Estimates, from a fitted model

Table. ML-estimated atomic volume Ω [Å³].
H<sub>5</sub>K<sub>3</sub>N<sub>4</sub>O<sub>14</sub> = 12.39
R3m B4Br6CO = 25.8
H<sub>8</sub>C<sub>3</sub>MoCl<sub>2</sub>O = 11.34
K<sub>2</sub>O<sub>4</sub>SiZn = 14.67
GaNiCH<sub>8</sub> = 9.99
Re3Te7Br7 = 30.5
K0.01Rb0.99MnF3 = 15.34
Cs8C6S2O = 31.9
AlBa<sub>2</sub>O<sub>6</sub>Os = 12.72
BiN<sub>3</sub>NiO<sub>3</sub> = 13.42
Ho2Os2O7 = 12.00
BaC<sub>3</sub>O<sub>6</sub>Rb<sub>5</sub>Se = 21.8
O<sub>6</sub>SnSr<sub>2</sub>Ti = 12.51
P21/c H3C6S4ClO3 = 14.73
BaNaTbSi3O9 = 14.14
Mg2MnFeW2O10 = 11.16